At the ML-r2SCAN+rVV10 level, the strontium calcium tin sulfide SrCa2SnS4 in P2/m shows a hole mass of 0.79 m_e. According to ML-r2SCAN+U, the nickel niobium fluoride NiNbF6 in P-1 has a hole mass of 19.1 m_e.